1. Zn₅Pt₆Sb [Immm]: ML-r²SCAN ω_p 5.9 eV